Machine-learning estimates, not calculations

formula & theory & remark & result \\
\hline
Ir$_{3}$Ge$_{7}$ (100) on a Bi$_{2}$OS$_{2}$ (001) substrate & ML-estimated r2SCAN+rVV10 & this method failed a lab check: work of separation & work per unit area to separate the interface into two free surfaces 0.6 J m⁻² \\
HfSi (001) on a ZrGe (010) substrate & ML-estimated r2SCAN+rVV10 & - & work per unit area to separate the interface into two free surfaces 2.6 J m⁻² \\
Bi (0001) on a CaSnO$_{3}$ (001) substrate & ML-estimated r2SCAN+rVV10 & this method failed a lab check: a work of adhesion's change between two substrates & reversible work per unit area to separate the interface into two free surfaces 0.5 J m⁻² \\
AgMg (110) on a ZrSi$_{2}$ (001) substrate & ML-estimated r2SCAN+rVV10 & this method has passed no lab check, and failed one on pairs that react & reversible work per unit area to separate the interface into two free surfaces 1.9 J m⁻² \\
P4/nmm CuMnAs(001) on Pnma BaI2(001) & ML-estimated r2SCAN+rVV10 & this method failed a lab check: work of separation & work per unit area to separate the interface into two free surfaces 0.7 J m⁻² \\
HoHg (110) on a HfB$_{12}$ (110) substrate & ML-estimated r2SCAN+rVV10 & - & work per unit area to separate the interface into two free surfaces 3.5 J m⁻² \\
NaInSe$_{2}$ (01-12) on a TeO$_{2}$ (100) substrate & ML-estimated r2SCAN+rVV10 & - & work per unit area to separate the interface into two free surfaces 0.4 J m⁻² \\
RuAl (110) on a Li$_{2}$CO$_{3}$ (001) substrate & ML-estimated r2SCAN+rVV10 & this method failed a lab check: a work of adhesion's change between two substrates & reversible work per unit area to separate the interface into two free surfaces 0.4 J m⁻² \\